Machine-learning estimates, not calculations

At the estimated HSE06 level, the (Be_{La}–Si_{La}) defect complex in hexagonal lanthanum oxide in P-3m1 shows a binding energy (positive means attraction) for Be_{La}^- + Si_{La}^+ -> (Be_{La}-Si_{La})^0 of 0.54 eV. According to surrogate HSE06, the (Hf_{Ga}–Mn_{i}) defect complex in monoclinic gallium oxide has a binding energy (positive means attraction) for Hf_{Ga}^+ + Mn_{i}^2+ -> (Hf_{Ga}-Mn_{i})^3+ of -0.89 eV. At the ML-estimated HSE06 level, the (Bi_{Si}–Ge_{Si}) defect complex in 4H-silicon carbide in P6_3mc shows a binding energy (positive means attraction) for neutral pair from neutral constituents of -0.08 eV. At the ML-HSE06 level, the (Fe_{Hf}–Ti_{Hf}) defect complex in monoclinic hafnium oxide in P2_1/c shows a binding energy (positive means attraction) for Fe_{Hf}^+ + Ti_{Hf}^+ -> (Fe_{Hf}-Ti_{Hf})^2+ of -0.02 eV. At the ML-estimated HSE06 level, the (As_{O}–Ti_{Al}) defect complex in α-alumina shows a binding energy (positive means attraction) for As_{O}^5+ + Ti_{Al}^+ -> (As_{O}-Ti_{Al})^6+ of -1.6 eV. According to ML-HSE06, the (v_{C}–N_{i}) defect complex in cubic carbon in Fd-3m has a binding energy (positive means attraction) for v_{C}^- + N_{i}^0 -> (v_{C}-N_{i})^- of 6.15 eV. According to ML-predicted HSE06, the (Mn_{Ge}–Sb_{Ge}) defect complex in germanium has a binding energy (positive means attraction) for Mn_{Ge}^- + Sb_{Ge}^+ -> (Mn_{Ge}-Sb_{Ge})^0 of 0.61 eV. At the ML-HSE06 level, the (Be_{Mo}–P_{S}) defect complex in 2H-molybdenum disulfide shows a binding energy (positive means attraction) for Be_{Mo}^0 + P_{S}^- + h⁺ -> (Be_{Mo}-P_{S})^0 of 1.36 eV. At the surrogate HSE06 level, the (In_{Zn}–O_{i}) defect complex in monoclinic IGZO in P2/m (ordered arrangement of the alloy atoms) shows a binding energy (positive means attraction) for neutral pair from neutral constituents of 0.33 eV. According to estimated HSE06, the (As_{O}–Si_{In}) defect complex in bixbyite indium oxide has a binding energy (positive means attraction) for As_{O}^+ + Si_{In}^+ -> (As_{O}-Si_{In})^2+ of 1.13 eV. At the ML-estimated HSE06 level, Ba on Si's site next to Li on Si's site in beta-Si3N4 in P63/m shows a binding energy (positive means attraction) for Ba_{Si}^0 + Li_{Si}^0 -> (Ba_{Si}-Li_{Si})^0 of 3.22 eV. At the ML-predicted HSE06 level, Te on O's site next to Ti on Zr's site in monoclinic ZrO2 in P21/c shows a binding energy (positive means attraction) for neutral pair from neutral constituents of 0.98 eV.